Machine-learning estimates, not calculations

Pm-3m SrTl(100) on I4/mmm In(110); surrogate r2SCAN+rVV10; interfacial work of separation 1.38 J/m^2
L12 NbIr₃ (111) grown on monoclinic Pt₆Si₅ (001); surrogate r2SCAN+rVV10; interfacial work of separation 4.35 J/m^2
δ-NbN (100) grown on hexagonal Sr (0001); surrogate r2SCAN+rVV10; interfacial work of separation 1.21 J/m^2
bcc Li (100) grown on tetragonal Ba₂ZrO₄ (001); surrogate r2SCAN+rVV10 (remark: this method failed a lab check: work of separation); interfacial work of separation 0.78 J/m^2
rhombohedral NiS (022̄1) grown on orthorhombic Mo₂C (010); surrogate r2SCAN+rVV10; interfacial work of separation 3.08 J/m^2
tetragonal Sn (110) grown on rhombohedral LiNbO₃ (112̄0); surrogate r2SCAN+rVV10 (remark: this method failed a lab check: work of separation); interfacial work of separation 0.45 J/m^2
rhombohedral B₁₃C₂ (011̄2) grown on monoclinic HfZrO₄ (102̄) [ferroelectric hafnia (210)]; surrogate r2SCAN+rVV10 (remark: this method failed a lab check: work of separation); interfacial work of separation 3.19 J/m^2
cubic Sc₃InN (111) grown on hexagonal Hf₂S (0001); surrogate r2SCAN+rVV10; interfacial work of separation 3.67 J/m^2
bcc Ra (100) grown on rock-salt LiI (100); surrogate r2SCAN+rVV10 (remark: this method failed a lab check: work of separation); interfacial work of separation 0.36 J/m^2